Estimates, from a fitted model

ML-estimated formation energy [eV/atom]:
B4O5 (P-3m1, No. 164): -2.51
CsCo2NiCl7: -1.32
Sr3Te2O9: -2.29
K4FeO3: -1.50
P-31m Ta2Sn0.0172N0.8428: -0.86
LiZnF3: -2.86
TlSn2Cl5 (I4/mcm, No. 140): -1.13
GaSeCl7: -0.83
Ca3Al2: -0.28
AlAg3F6: -2.23
Ni7.36Be5.64: -0.36
MnF: -2.09
GdLi: 0.00
EuGa5: -0.41
Li3InSe3: -1.16
Cs2SeICl9: -1.00